Neural-network predictions for real and hypothetical materials (not calculations):

Task: estimate the ML-r2SCAN+rVV10 with HSE06 band edges result for orthorhombic Ca₂Ge(001)/cubic BeTe(100).
Answer: barrier height for holes going from the film to the substrate 1.03 eV

Q: What does ML-r2SCAN+rVV10 give for C15H21Br3 (R3)?
A: The CBM effective mass is 3.1 m_0.

Q: What does ML-DD-RSH-CAM give for the Mg_In defect in InGa₇As₈ (F4̄3m, no. 216) (remark: further charges may be stable)?
A: The (0/−) charge transition level above the VBM is 0.01 eV.

Q: What does ML-DFT (r2SCAN) give for BaCu2S4 (P42/mnm)?
A: The estimated band gap E_g is 0.05 eV.

Task: estimate the ML-DFT (r2SCAN) result for Hg₃S₂F₂ (I2₁3, no. 199).
Answer: CBM effective mass 0.39 m_0

Task: estimate the ML-DFT (r2SCAN) result for Lu₃Fe/a-HfO₂, interfacial oxygen 2 nm⁻² (remark: a learned potential made the glass; this method failed a lab check).
Answer: eWF 3.33 eV

Q: What does ML-DFT (r2SCAN) give for Zr-doped Ni at 500 K?
A: The free energy of grain boundary segregation is -1.15 eV.

Task: estimate the ML-r2SCAN+rVV10 result for PdSe₂O₆F₂ (P3̄, no. 147) (remark: without LO-TO splitting).
Answer: highest phonon wavenumber at q = 0 (without LO–TO splitting) 923 cm^-1

Task: estimate the ML-DFT (r2SCAN) result for Mn2Te3 (P21/m).
Answer: B_0 33.5 GPa

Q: What does ML-DFT (r2SCAN) give for NZP-type CaZr₄(PO₄)₆?
A: The shear elastic modulus is 44.2 GPa.

Q: What does ML-DFT (r2SCAN) give for copper dissolved at low concentration in face-centered cubic Rh?
A: The solution enthalpy referenced to the pure solute element is 0.30 eV.

Task: estimate the ML-DFT-PBEsol result for NaMo₂B₂ (R3̄m, no. 166).
Answer: bulk resistivity at room temperature 23.5 uOhm cm

Q: What does ML-DFT (r2SCAN) give for the (501̄) facet of Ba₂W₂N₅ (C2/m, no. 12)?
A: The work function Φ is 2.21 eV.

Task: estimate the ML-r2SCAN+rVV10 result for KRb₂AgAt₄ (R3̄m, no. 166).
Answer: B_0 13.6 GPa

Q: What does ML-DFT (r2SCAN) give for RbInGeCl₆ (P1̄, no. 2) (remark: without LO-TO splitting)?
A: The highest phonon wavenumber at q = 0 (without LO–TO splitting) is 317 cm^-1.

Q: What does an ML model of the study of a defect (r2SCAN, against HSE06's band edges) give for the v_O defect in thorium brannerite (ThTi₂O₆) (remark: further charges may be stable)?
A: The ΔH_f of the defect at E_F = E_VBM + E_g/2 in its most favorable growth limit is -1.52 eV.

Q: What does ML-hybrid DFT (HSE06) give for a neutral S vacancy in Ag2MgSiS4 (I-42m) (S-rich)?
A: The defect formation enthalpy ΔH_f is 2.65 eV.

Q: What does ML-DFT (r2SCAN) give for FrZn₁₁ (I4₁/amd, no. 141)?
A: The B_0 is 70 GPa.

Q: What does ML-hybrid DFT (HSE06) give for Gd₂(CO₂)OCl (Cm, no. 8)?
A: The estimated band gap E_g is 3.53 eV.

Task: estimate the ML-DD-RSH-CAM result for the Sb_Si defect in InGeSiSb (Cc, no. 9) (remark: further charges may be stable).
Answer: (+/0) charge transition level above the VBM 0.66 eV

Q: What does ML-r2SCAN+rVV10 with HSE06 band edges give for Im-3m V(110) on Pm-3m LaAlO3(110) (remark: this method failed a lab check)?
A: The n-type barrier height is 0.51 eV.

Q: What does ML-DFT (r2SCAN) give for InLiVF6 (P312)?
A: The CBM effective mass is 0.62 m_0.

Task: estimate the ML-r2SCAN+rVV10 result for P-3m1 SnSe2(0001) on Fm-3m Xe(111) (remark: this method failed a lab check).
Answer: work of separation W_sep 0.14 J/m2

Task: estimate the ML-r2SCAN+rVV10 result for a cubic ScPd₃(100)/cubic VH₂(111) junction (remark: this method failed a lab check).
Answer: work of separation W_sep 2.76 J/m2